B2MgMnO6 [R-3, No. 148] | ML-GW (G0W0@r²SCAN) | estimated direct band gap 4.22 eV
C10H6MnN4NiS4 [P42/mmc, No. 131] | ML-HSE06 | estimated direct band gap 2.34 eV